# Learned estimates of DFT results (not simulated directly)

Formula & Theory & Specific interface energy γ$_{i}$ [J/m^2] \\
\hline
HfSi$_{2}$ on an InAs(110) substrate & ML-r2SCAN & 0.5 \\
TiB$_{2}$ on a 4H-SiC(0001) substrate & ML-r2SCAN & 1.5 \\
TaNi$_{2}$ on a CdTe(001) substrate & ML-r2SCAN & 1.2 \\
CaAg on a Si(110) substrate & ML-r2SCAN & 0.2 \\